{"compound": "magnesium niobium indium nitride (Mg₆Nb₃In₂N₁₁)", "space_group": "C2/c, no. 15", "method": "ML-r2SCAN shifted to the HSE06 gap", "refractive index n (λ → ∞)": 2.67}
{"compound": "potassium strontium hafnium oxide (K₂SrHfO₄)", "space_group": "I4̄, no. 82", "method": "ML-r2SCAN shifted to the HSE06 gap", "refractive index n (λ → ∞)": 1.69}
{"compound": "Ba₃Cr₂Si₄O₁₄", "space_group": "C2/c, no. 15", "method": "ML-r2SCAN+U shifted to the HSE06 gap", "refractive index n (λ → ∞)": 1.76}
{"compound": "NaInPo2", "space_group": "I4/mcm", "method": "ML-r2SCAN+rVV10 shifted to the HSE06 gap", "refractive index n (λ → ∞)": 3.31}